Estimates, from a fitted model

ML-estimated refractive index n
Br6 Ir1 Mn1 2.30
Tl4Cr5In3Se14 3.59
cubic Sr3N2 (strontium nitride) (Ia-3) 2.58
B1 Ga2 O7 Rb1 Ti1 1.84
As1 Cl2 F6 O2 1.48
Cs1 O8 Pr1 Te2 1.87
Ca0.3686Cd0.0114Sr0.31Ba0.31F2 1.45
cubic Fe0.75Mg0.75Al0.6Ga0.9O4 (Fd-3m) 1.98